Estimated by a model fitted to DFT

| formula | functional | remark | work of interfacial separation [J m⁻²] |
|---|---|---|---|
| P63/mmc Nb4AlC3(0001) on top of Fm-3m TiC(100) | ML-estimated r²SCAN+rVV10 | - | 3.88 |
| P63/mmc Ti2GaC(10-10) on P42/mnm Ti2N(110) | ML-estimated r²SCAN+rVV10 | - | 3.58 |
| I4/mcm Pt3Ge(112) on top of R-3m Sb(0001) | ML-estimated r²SCAN+rVV10 | - | 1.59 |
| Pm-3m Ti3InN(100) on P3121 Te(10-10) | ML-estimated r²SCAN+rVV10 | this method failed a lab check: work of separation | 2.81 |
| Fd-3m La2Zr2O7(110) on top of Pnma GeSe(001) | ML-estimated r²SCAN+rVV10 | - | 0.62 |
| R-3m LiPb(11-20) on top of Fm-3m TiC(100) | ML-estimated r²SCAN+rVV10 | - | 1.26 |
| Fm-3m DyH2(111) on top of Pnma Nb2C(201) | ML-estimated r²SCAN+rVV10 | - | 2.5 |
| Fm-3m ScAs(100) on top of P6/mmm LaCu2(0001) | ML-estimated r²SCAN+rVV10 | - | 1.63 |
| I41md NbP(103) on top of R-3 Pd20Te7(11-20) | ML-estimated r²SCAN+rVV10 | - | 2.48 |
| Pm-3m SrHg(110) on top of Fm-3m SrF2(110) | ML-estimated r²SCAN+rVV10 | this method failed a lab check: work of separation | 0.97 |
| I-42m Cu2HgSiTe4(001) on top of P-3m1 TiS2(0001) | ML-estimated r²SCAN+rVV10 | - | 0.44 |
| Fm-3m KCl(100) on top of Fm-3m GeTe(110) | ML-estimated r²SCAN+rVV10 | - | 0.22 |